Estimated by a model fitted to DFT

Q: What does ML-predicted HSE06 give for a complex of substitutional calcium on the yttrium sublattice and a Li_i interstitial in cubic Y2O3 (remark: shallow levels aren't counted)?
A: The (+1/0) level measured from the valence band maximum is 0.36 eV.

Task: estimate the estimated r2SCAN result for the +3 state of diffusing As interstitials in ZrO2 (P21/c) (monoclinic).
Answer: migration barrier 3.02 eV

Task: estimate the estimated HSE06 result for an interstitial Cu atom adjacent to Ge at a site normally held by Si in α-quartz SiO2 (P3221) (remark: shallow levels aren't counted).
Answer: ε(+1/-1) above the valence band maximum 5.02 eV

Task: estimate the ML-HSE06 result for a nickel atom occupying a cerium site beside barium in place of one cerium atom in fluorite CeO2.
Answer: energy lowering upon pairing, Ba_Ce(0) + Ni_Ce(0) → Ba_Ce–Ni_Ce(0) 1.21 eV

Task: estimate the ML-estimated HSE06 result for P occupying one S site and Zr occupying one Zn site on neighbouring sites in zinc-blende ZnS (F-43m) (remark: shallow levels aren't counted).
Answer: transition level below conduction band (0/-1) 0.53 eV

Task: estimate the surrogate HSE06 result for Sb_Ge–V_Ge pair with charge -1 in germanium.
Answer: hopping barrier for long-range diffusion 0.93 eV

Task: estimate the ML-HSE06 result for K on C's site next to Si on C's site in 4H-SiC.
Answer: energy gain upon K_C(-3) + Si_C(0) → K_C–Si_C(-3) 0.03 eV

Task: estimate the ML-estimated HSE06 result for Nb on Hf's site next to Zr on Hf's site in monoclinic HfO2.
Answer: binding energy with the Fermi level at mid-gap 0 eV

Task: estimate the estimated HSE06 result for a single Li interstitial with O at an interstitial site as its nearest neighbour in bulk 2H-MoS2.
Answer: binding energy (positive if they attract) (Fermi level at the valence band's top) 0.2 eV

Q: What does ML-HSE06 give for tellurium on the oxygen site beside aluminum on the silicon site in hafnon (HfSiO4)?
A: The binding energy of the neutral pair is 2.17 eV.

Task: estimate the ML-estimated HSE06 result for Fe replacing an In atom next to a missing In atom in zinc-blende InP.
Answer: equilibrium binding energy at the conduction band's bottom -0.59 eV

Task: estimate the ML-predicted HSE06 result for Al on Ga's site next to O on As's site in zinc-blende GaAs.
Answer: neutral complex dissociation energy 0.45 eV

Q: What does ML-estimated HSE06 give for the first-neighbour pair formed by O at a site normally held by Al and the Al vacancy in rhombohedral perovskite LaAlO3?
A: The neutral complex dissociation energy is 2.57 eV.

Task: estimate the ML-predicted HSE06 result for Li on Al's site next to interstitial Na in corundum (Al2O3) (remark: shallow levels aren't counted).
Answer: transition level above valence band (+2/+1) 0.32 eV

Q: What does ML-HSE06 give for the C_N substitutional defect and Cr at an interstitial site on neighbouring sites in wurtzite AlN?
A: The binding energy (attraction positive) for C_N(+1) + Cr_i(+2) → C_N–Cr_i(+3) is 1.39 eV.

Q: What does ML-predicted HSE06 give for Zn substituting for Ga paired with a Cr atom at an interstitial site in cubic GaSb?
A: The binding energy associated with Zn_Ga(-1) + Cr_i(+1) → Zn_Ga–Cr_i(0) is 0.41 eV.